Estimated by a model fitted to DFT

| Compound | Theory | Remark | Work of separation [J/m²] |
|---|---|---|---|
| cubic PbTe(110) deposited on orthorhombic YF3(111) | ML-estimated r²SCAN+rVV10 | - | 0.54 |
| CuPd(110) on Mo-ended SrMoO3(001) (cubic perovskite structure) | ML-estimated r²SCAN+rVV10 | this method has passed no lab check, and failed one on pairs that react | 2 |